Estimated by a model fitted to DFT

When Lu on Be's site next to interstitial Co in wurtzite BeO (space group P63mc) is calculated with ML-estimated hybrid DFT (HSE06) (remark: shallow levels aren't counted), the (+4/+3) charge transition level below the CBM is 9.17 eV.